Estimated by a model fitted to DFT

At the ML-predicted r2SCAN+rVV10 level, P41212 MgAs4(101) on Fm-3m BaO(100) shows an interfacial work of separation of 0.73 J/m².
According to ML-predicted r2SCAN+rVV10, zirconium monotelluride (112̄0)/cadmium(101̄1) has an interfacial work of separation of 1.34 J/m².
At the ML-predicted r2SCAN+rVV10 level, Ta₄AlC₃(0001)/sodium chloride (100) (remark: this method failed a lab check: work of separation) shows an interfacial work of separation of 0.34 J/m².
At the ML-predicted r2SCAN+rVV10 level, dizirconium silicide (001)/tantalum diarsenide (201̄) shows an interfacial work of separation of 3.62 J/m².